# Values estimated by a neural network for known or invented materials (not simulated directly)

Compound; Space group; Functional; Maximum piezoelectric strain constant in shear [pC/N]
Cu3NbSe2Te2; Cmm2; ML-DFT-r2SCAN; 5.9
Ti3Pd4Bi2Sb2; I-42m; ML-DFT-r2SCAN; 5.7